Surrogate-model predictions

Ag2F(01-11) [P-3m1] grown on Ir3Ge7(110) [Im-3m] by ML-r2SCAN+rVV10 => interfacial work of separation 1.8 J m⁻²
P63/mmc Dy(10-11) on P63/mmc La(0001) by ML-r2SCAN+rVV10 => interfacial work of separation 1.9 J m⁻²
ZrTe(10-10) [P-6m2] grown on Sn(101) [I41/amd] by ML-r2SCAN+rVV10 => interfacial work of separation 0.5 J m⁻²
I4/mcm Ni2B(110) on Pm-3m LaMg(110) by ML-r2SCAN+rVV10 => interfacial work of separation 3.6 J m⁻²
Fm-3m Fe3Al(100) on P63/mmc PdTe(10-10) by ML-r2SCAN+rVV10 => interfacial work of separation 2.6 J m⁻²
α-MoB-type WB(110) covered by Pd(111) by ML-r2SCAN+rVV10 (remark: this method has passed no lab check, and failed one on pairs that react) => interfacial work of separation 4 J m⁻²
CoPt(001) [P4/mmm] grown on Si(100) [Fd-3m] by ML-r2SCAN+rVV10 (remark: this method failed a lab check: work of separation) => interfacial work of separation 5 J m⁻²
Mn2Au(110) [I4/mmm] grown on YGe(010) [Cmcm] by ML-r2SCAN+rVV10 => interfacial work of separation 2.3 J m⁻²
HfRu(111) [Pm-3m] grown on RbO(001) [Immm] by ML-r2SCAN+rVV10 (remark: this method failed a lab check: work of separation) => interfacial work of separation 0.5 J m⁻²
YSi2(001) [I41/amd] grown on ThN(100) [Fm-3m] by ML-r2SCAN+rVV10 => interfacial work of separation 2 J m⁻²
Pm-3m Ti3InN(111) on Fm-3m Ag(111) by ML-r2SCAN+rVV10 => interfacial work of separation 2.8 J m⁻²
WN(0001) [P-6m2] grown on Er2O2Se(0001) [P-3m1] by ML-r2SCAN+rVV10 (remark: this method failed a lab check: work of separation) => interfacial work of separation 2.5 J m⁻²
ZnGa2Te4(100) [I-4] grown on CuFeO2(01-12) [R-3m] by ML-r2SCAN+rVV10 => interfacial work of separation 0.4 J m⁻²
Pt2Ge3(100) [Pnma] grown on ZrSiO4(100) [I41/amd] by ML-r2SCAN+rVV10 (remark: this method failed a lab check: work of separation) => interfacial work of separation 1 J m⁻²
TaSb2(10-1) [C2/m] grown on GeSe(100) [Pnma] by ML-r2SCAN+rVV10 (remark: this method failed a lab check: work of separation) => interfacial work of separation 0.5 J m⁻²
Ca3SnO(100) [Pm-3m] grown on Nd2O2S(0001) [P-3m1] by ML-r2SCAN+rVV10 => interfacial work of separation 0.8 J m⁻²
ScAl3N4(010) [Cm] [wurtzite (11-20)] grown on BaCu2O2(100) [I41/amd] by ML-r2SCAN+rVV10 => interfacial work of separation 2.2 J m⁻²
MnIr(112) [P4/mmm] grown on Sb2S3(101) [Pnma] by ML-r2SCAN+rVV10 (remark: this method failed a lab check: work of separation) => interfacial work of separation 2.2 J m⁻²
ZrTe2(0001) [P-3m1] grown on Tl2O(0001) [R-3m] by ML-r2SCAN+rVV10 (remark: this method failed a lab check: work of separation) => interfacial work of separation 0.3 J m⁻²
LaPt2(110) [Fd-3m] grown on AlAs(100) [F-43m] by ML-r2SCAN+rVV10 (remark: this method failed a lab check: work of separation) => interfacial work of separation 2.2 J m⁻²
Pmc21 InGaN2(010) [wurtzite (10-10)] on P63/mmc ScAl3C3(10-10) by ML-r2SCAN+rVV10 => interfacial work of separation 1.9 J m⁻²
IrGe4(0001) [P3121] grown on Ti2InN(0001) [P63/mmc] by ML-r2SCAN+rVV10 => interfacial work of separation 4.3 J m⁻²
Bi2MgO6(110) [P42/mnm] grown on Na2HgO2(001) [I4/mmm] by ML-r2SCAN+rVV10 => interfacial work of separation 0.9 J m⁻²
Co2FeAl(100) [Fm-3m] grown on BaCu4S3(010) [Cmcm] by ML-r2SCAN+rVV10 (remark: this method failed a lab check: work of separation) => interfacial work of separation 1.8 J m⁻²